A fitted model's guesses for known or invented materials (not simulated directly):

We ran ML-r2SCAN on a LiZnP3O9(103) slab (#19) and found that its surface energy is 0.79 J/m².

When the (111) surface of GaBi2Te (gallium bismuth telluride) (#123) is calculated with ML-r2SCAN+rVV10, the surface energy is 0.35 J/m².

We ran ML-r2SCAN+U on the (100) surface of AsCuO3 (P212121) and found that its surface energy is 0.28 J/m².

We ran ML-r2SCAN on the (103) surface of Sr2BiF2 (strontium bismuth fluoride) (#139) and found that its surface energy is 0.55 J/m².